Estimates, from a fitted model

compound | ML-estimated band gap E_g [electronvolts]
CdAlSbSe = 1.5
AsLi7Se6 (P213) = 2.0
TaCuS0.1N1.9 = 1.7
Cu0.3Rb0.2SnMg1.75S4 = 1.9
AlFeGeS4 = 1.5
monoclinic Fe2TeH6OF2 (P21, No. 4) = 2.8
Ca16Nb5N19 = 2.6
Rb5P5Se12 = 2.1
WSe1.7Te0.3 = 1.5
CsMn4Bi5Te12 = 0.23
gallium subsulfide = 1.4
Ba2Ca2Ga2MoO10 = 3.3
EuAl1.99Ir0.01Se4 = 2.7
triclinic AgBaCl3O9 (P-1, No. 2) = 4.3
Ca2.4Ba0.6FeRhO6 = 1.5
Ba2NdNb0.95Ta0.05O6 = 3.9
AlSb0.8P0.2 = 1.6
Na4WO5 = 3.8
B1.56Ga0.44CuS3.5 = 2.5
PrTlS2 = 2.0
La2Si0.5Ge0.5O5 = 5.5
Ta2CoO5 = 2.4
Li2ZnSnSe0.8S3.2 = 2.6
LiZnP0.8As0.2 = 1.9